ML-r²SCAN predicts that a neutral N vacancy in Ca6GaGeN2 in Fm-3m (N-rich) has a ΔE_f of 2.58 eV.
ML-r²SCAN gives a neutral Rh monovacancy in Ba8Ga2In4Rh4Y in R-3m (rhodium chemical potential at its upper limit) a ΔE_f of 1.05 eV.